# ML estimates (not first-principles results)

Calculations on Ga28Pd9Ru3 (Im-3m) with ML-DFT-r2SCAN yield a ρ(300 K) of 47 μΩ·cm.
Calculations on Ca8Zn2In (Imm2) with ML-DFT-r2SCAN yield a ρ(300 K) of 65 μΩ·cm.
With ML-DFT-r2SCAN, we obtain for Ta2RuPd6 (C2/m) a ρ(300 K) of 31.4 μΩ·cm.
With ML-DFT-r2SCAN, we obtain for AlGa3 (P-4m2) a ρ(300 K) of 11.3 μΩ·cm.